compound, space group, method, result
Ba-Mg-Zn compound Ba12MgZn5, No. 71, ML-r2SCAN, interband ε2 (0.75 eV) 41
strontium nickel cobalt phosphide Sr2NiCo2P3, No. 194, ML-r2SCAN, volume 17 Å³/atom
magnesium titanium copper oxide Mg21Ti7Cu5O10, No. 12, ML-r2SCAN, size of the spin polarisation at Fermi level 2 %
Sr4O(O2)3, No. 99, ML-HSE06, density 4.6 g/cm³